Estimates for ideal, clean interfaces

Fm-3m YSe(100) on Cmcm TaB(010); ML-estimated r²SCAN+rVV10; ideal work of separation 2.26 J/m^2
V (110) on a Ba2ZnBi2 (110) substrate; ML-estimated r²SCAN+rVV10 (remark: this method failed a lab check: work of separation); ideal work of separation 1.32 J/m^2
Zr2Se (010) on a Sn (101) substrate; ML-estimated r²SCAN+rVV10; ideal work of separation 2.17 J/m^2
HfN (100) on a HfC (100) substrate; ML-estimated r²SCAN+rVV10; ideal work of separation 4.45 J/m^2